Estimates for ideal, clean interfaces

Formula & Method & Remark & Work of separation per unit area [J/m²] \\
\hline
orthorhombic PdGe(101) grown on tetragonal Cu$_2$CdSiTe$_4$(001) & ML-r2SCAN+rVV10 & this method failed a lab check: work of separation & 1.01 \\
Pm-3n Mo3Si(111) on Fm-3m Rb2PtCl6(111) & ML-r2SCAN+rVV10 & this method failed a lab check: work of separation & 1.64 \\